Learned estimates of DFT results for materials that may not exist

When HfTiInC [No. 186] is calculated with ML-DFT (r2SCAN), the luminous transmittance of a 10 nm thick film is 24.5 %.
When Hf6PGe2 [No. 189] is calculated with ML-DFT (r2SCAN), the reflectivity (633 nm) is 61.2 %.